Calculated results with some random noise added

1. w-AlN, nearest-neighbor Ge(Al)–S(N) pair: approximate hybrid DFT (HSE06) binding energy E_b for (Ge(Al)–S(N))′ from Ge(Al)′ + S(N)× (energy released on pairing) 1.11 eV
2. ordered Hf0.5Zr0.5O2 (space group Pc), nearest-neighbor Al(Zr)–Sc(Hf) pair, an ordered alloy: approximate hybrid DFT (HSE06) (remark: Al_Zr–Sc_Hf can rearrange into a lower defect) binding energy E_b for (Al(Zr)–Sc(Hf))′′ from Al(Zr)′ + Sc(Hf)′ (energy released on pairing) -0.24 eV
3. monoclinic HfO2 (space group P21/c), Ta on Hf's site next to interstitial N: approximate hybrid DFT (HSE06) (remark: Ta_Hf–N_i can rearrange into a lower defect; N_i can rearrange into a lower defect) binding energy E_b for (Ta(Hf)–N(i))•••• from Ta(Hf)• + N(i)••• (energy released on pairing) -0.31 eV
4. alpha-Al2O3 (space group R-3c), Si on Al's site next to a vacancy of O: approximate hybrid DFT (HSE06) (remark: Si_Al–v_O can rearrange into a lower defect) binding energy E_b for (Si(Al)–V(O))′ from Si(Al)′ + V(O)× (energy released on pairing) 1.76 eV
5. monoclinic ZrO2 (space group P21/c), nearest-neighbor C(O)–Y(Zr) pair: approximate hybrid DFT (HSE06) binding energy E_b for (C(O)–Y(Zr))′ from C(O)× + Y(Zr)′ (energy released on pairing) 0.26 eV
6. diamond cubic Si (space group Fd-3m), B on Si's site next to interstitial Cr: approximate hybrid DFT (HSE06) binding energy E_b for Fermi energy at mid-gap (energy released on pairing) 0.4 eV
7. CuAu-I ordered In0.5Ga0.5As, nearest-neighbor S(As)–Sn(In) pair, an ordered alloy: approximate hybrid DFT (HSE06) binding energy E_b for neutral defects (energy released on pairing) -0.52 eV
8. alpha-quartz SiO2 (space group P3221), Ge on Si's site next to interstitial H: approximate hybrid DFT (HSE06) binding energy E_b for neutral defects (energy released on pairing) 0.66 eV
9. α-GaN, nearest-neighbor Cd(Ga)–Li(i) pair: approximate hybrid DFT (HSE06) binding energy E_b for (Cd(Ga)–Li(i))× from Cd(Ga)′ + Li(i)• (energy released on pairing) -0.28 eV
10. hexagonal La2O3 (space group P-3m1), nearest-neighbor Si(La)–Zr(La) pair: approximate hybrid DFT (HSE06) (remark: the host may rearrange around Si_La–Zr_La(0)) binding energy E_b for (Si(La)–Zr(La))× from Si(La)′ + Zr(La)• (energy released on pairing) 0.78 eV
11. beta-Ga2O3, nearest-neighbor Fe(Ga)–Zn(Ga) pair: approximate hybrid DFT (HSE06) binding energy E_b for (Fe(Ga)–Zn(Ga))• from Fe(Ga)× + Zn(Ga)• (energy released on pairing) 0.6 eV
12. wurtzite ZnO (space group P63mc), nearest-neighbor Li(Zn)–Na(Zn) pair: approximate hybrid DFT (HSE06) (remark: a level of Li_Zn(0) may be missing; Li_Zn probably holds its hole too weakly here; a level of Na_Zn may be missing) binding energy E_b for Fermi energy at the valence band edge (energy released on pairing) 0.74 eV